Estimates from a network trained on simulations (not simulated directly)

* Mn2Ga5/GaN(0001) interface: ML-r2SCAN with HSE06 band edges (remark: this method failed a lab check) Schottky barrier height for electrons 1.1 eV
* a-(SiO2)0.56(TiO2)0.31(HfO2)0.13: ML-DFT-r2SCAN (remark: a learned potential made the glass) static dielectric constant ε0 8
* Zr2NbPd (space group Fm-3m), (111) surface: ML-DFT-r2SCAN γ_surf 1.9 J/m^2
* YTaO4 (space group C2/c), Ru on O's site, in the growth that favours it most: ML-r2SCAN with HSE06 band edges (remark: further charges may be stable) formation energy with the Fermi level at midgap 3.3 eV
* Zn0.25Mg0.75Se/GaAs heterostructure on a (001) Ge substrate: ML-HSE06+SOC (remark: this method failed a lab check) conduction band offset ΔEc (positive if lower in the first layer) -0.3 eV
* SeMgO4 (space group P21/c): ML-DFT-r2SCAN (remark: without LO-TO splitting) highest phonon wavenumber at q = 0 (without LO–TO splitting) 952 cm^-1
* BiGaO2(CO3) (space group P2_12_12_1): ML-r2SCAN+rVV10 CBM effective mass 1.8 m_0
* barium yttrium nickel sulfide (BaY4NiS4) (space group I4/mmm), (114) surface plane: ML-RPBE RPBE-calculated carbon adsorption energy ΔE_C* 2.4 eV
* PbMnTeO6 (space group P6_3/m): ML-r2SCAN+U CBM effective mass 2.3 m_0
* amorphous Mg61Si28Al8Ti3 oxide: ML-DFT-HSE06 (remark: a learned potential made the glass) estimated energy gap including band tails 5.0 eV
* Cu4SiP8 (space group I4_1/a): ML-DFT-r2SCAN CBM effective mass 0.5 m_0
* Ta3Mn2B8Ru3 (space group I-4m2): ML-DFT-PBEsol bulk modulus 302 GPa
* Mo2SiO5 (space group R-3): ML-DFT-HSE06 estimated band-gap energy 2.4 eV
* bilayer of ThS2: ML-r2SCAN+rVV10 (remark: this method failed a lab check) work of separation W_sep 0.35 J/m^2
* intermetallic Cr3RuRh4 (space group I4/mmm): ML-DFT-r2SCAN plasma frequency 4.8 eV
* a-Si0.89Lu0.11O0.53N0.943: ML-r2SCAN+rVV10 (remark: a learned potential made the glass) material density 3.6 g/cm3